Values estimated by a neural network

an ML model of a dielectric-dependent hybrid + spin-orbit coupling predicts that the PbZrxTi1−xO3 (x = 0.75)/Sr0.5Pb0.5Zr0.75Ti0.25O3 interface (substrate: LaSc0.75In0.25O3(001)) (remark: this method failed a lab check) has a barrier height for electrons going from PbZr0.75Ti0.25O3 to Sr0.5Pb0.5Zr0.75Ti0.25O3 of 0.23 eV.
an ML model of a dielectric-dependent hybrid + spin-orbit coupling gives the sodium niobate/LaAlxSc1−xO3 (x = 0.5) interface (substrate: LaScO3(001)) (remark: this method failed a lab check) a barrier height for electrons going from NaNbO3 to LaAl0.5Sc0.5O3 of 2.91 eV.
an ML model of a dielectric-dependent hybrid + spin-orbit coupling predicts that the KxAg1−xTaO3 (x = 0.5)/PbSnxTi1−xO3 (x = 0.25) interface (substrate: SrTiO3(001)) (remark: this method failed a lab check) has a barrier height for electrons going from K0.5Ag0.5TaO3 to PbSn0.25Ti0.75O3 of -0.24 eV.
an ML model of a dielectric-dependent hybrid + spin-orbit coupling gives the potassium tantalate/bismuth indate interface (substrate: SrTiO3(001)) (remark: this method failed a lab check) a barrier height for electrons going from KTaO3 to BiInO3 of 0.75 eV.